- K3NaCo2Cl8 [P-3m1]: ML-r²SCAN+U+rVV10 shifted to the HSE06 gap double refraction at long wavelengths 0.03
- K5NO6 [C2/m]: ML-r²SCAN shifted to the HSE06 gap double refraction at long wavelengths 0.12
- ReCuSr2N4 [P21/m]: ML-r²SCAN shifted to the HSE06 gap double refraction at long wavelengths 0.18
- C5H9I3O2 [P21/m]: ML-r²SCAN+rVV10 shifted to the HSE06 gap double refraction at long wavelengths 0.4